A machine-learned model estimated all of the following values to approximate the stated functional; they are not calculations or measurements. Some random noise has been added.

According to ML-predicted HSE06, the binding energy (cost of moving the two defects far apart, all species neutral) for the nearest-neighbour configuration of an interstitial Hf atom and a single Fe atom replacing Ge in SiGe equals about 2.3 eV.
If you need the overall binding energy for a vacant site bordered by one In and one Ga in substitutional positions in germanium (remark: all defects neutral), ML-predicted HSE06 gives about 1.86 eV.
Note on a defect pair in Si (Fd-3m) with the N interstitial next to one Ni atom in place of a host Si atom (remark: all defects neutral): binding energy with ML-predicted HSE06 is 1.5 eV.
Modelling the 1NN complex of Li substituting for Ge with N on the Si sublattice in SiGe, ordered as zinc blende (the real alloy is random) (remark: all defects neutral) with ML-predicted HSE06, one finds that the binding energy is 2.88 eV.
In the ML-predicted HSE06 description of Sc on the Si sublattice and a substitutional Au atom side by side in silicon, the defect-pair binding energy (all species neutral, positive for attraction) is 1.6 eV.
For a system consisting of interstitial Li next to one Cu atom in an interstitial position in SiGe, ordered as zinc blende (the real alloy is random), the ML-predicted HSE06 association energy (energy released on pairing, with all species neutral) is 1.2 eV.
